# A fitted model's guesses for known or invented materials

## ZnTa2O6 (Imm2)
ML-DFT (r2SCAN) results
static relative permittivity: 80

## BaSrPr2SiO7 (P2_12_12_1)
ML-hybrid DFT (HSE06) results
static relative permittivity: 20.0

## SrSn3Ir4F24 (P-1)
ML-r2SCAN+U and HSE06 results
static relative permittivity: 8.9

## Ca2InTaN4 (Pmn2_1)
ML-DFT (r2SCAN) results
static relative permittivity: 10.7

## Ca3BeP3 (P3_212)
ML-DFT (r2SCAN) results
static relative permittivity: 15.1

## K4RbTi6PbF27 (P-1)
ML-DFT (r2SCAN) results
static relative permittivity: 9.1

## SrCa2PbSe3S (P4/mmm)
ML-DFT (r2SCAN) results
static relative permittivity: 38.9

## Li2O2 (P63/mmc)
ML-hybrid DFT (HSE06) results
static relative permittivity: 9.0

## RbInS2 (R-3m)
ML-r2SCAN and r2SCAN+rVV10 results
static relative permittivity: 11.7

## MgMnV(BO3)2 (Pnn2)
ML-DFT (r2SCAN) results
static relative permittivity: 8.5

## CaLaAgFeO6 (Pc)
ML-r2SCAN+U and HSE06 results
static relative permittivity: 21.7

## Ta4Tl3AgO8F8 (P2)
ML-r2SCAN+rVV10 results
static relative permittivity: 24.4

## Ba6Sr9Mn3Fe2S8O12 (Pm-3m)
ML-DFT (r2SCAN) results
static relative permittivity: 19.9

## BaZn2WN4 (Pna21)
ML-DFT (r2SCAN) results
static relative permittivity: 14.3

## Ba6Ti5Mn5Ge4O30 (Pmm2)
ML-r2SCAN+U and HSE06 results
static relative permittivity: 22.7

## Ba3Zn3FeF15 (P2/c)
ML-r2SCAN+U and HSE06 results
static relative permittivity: 10.7